Estimates, from a fitted model

For each compound: ML-estimated bulk modulus [GPa]; ML-estimated atomic volume [Å³ per atom]
Dy$_3$AlO$_6$ 160, 13.23
PtH 210, 8.83
P63mc RbCo7Ge8 120, 14.95
I-4c2 Te2P2O3 13, 23.1
Si$_{0.21}$GdB$_{0.14}$Pd$_3$ 140, 16.62
NaCr4InO8 180, 10.72
Ti$_{0.4}$Zn$_2$Si$_{0.6}$H$_2$O$_5$ 79, 10.89
Re$_3$IrO$_8$ 290, 10.72